Calculated results with some random noise added

formula & symmetry & case & theory & binding energy (positive if they attract) (Mg_Hf(-2) + Y_Hf(-1) → Mg_Hf–Y_Hf(-3)) [eV] \\
\hline
o-hafnium oxide & Pca2$_1$, No. 29 & Mg-Y pair (Mg$_\text{Hf}$–Y$_\text{Hf}$) & approximate hybrid DFT (HSE06) & -0.72 \\